Machine-learning estimates, not calculations

According to estimated HSE, interstitial F complexed with a S dopant on a C site in β-silicon carbide has a binding energy (positive if they attract) (between neutral defects) of 3.34 eV. According to ML-estimated r²SCAN, Mo(i) migration in LaAlO3 (lanthanum aluminate) in R-3c (rhombohedral, q=+6) has a migration barrier of 3.42 eV.